# Machine-learning estimates (not first-principles results)

crystal  symmetry  system  functional  result
C<sub>14</sub>H<sub>17</sub>N<sub>3</sub>O<sub>3</sub>  P-1, No. 2  -  ML-r2SCAN+rVV10  mean electron mass 7 m_e
VPdAl2  P4/mmm  (110) slab  ML-r2SCAN+rVV10  work function 4.5 eV
Na5Bi2  R-3m  -  an ML model of the bands' velocities (r2SCAN, with PBEsol's spin-orbit correction)  plasma energy in r2SCAN 2.1 eV
NbO<sub>2</sub>F  Imma, No. 74  -  ML-r2SCAN meta-GGA  mean electron mass 0.5 m_e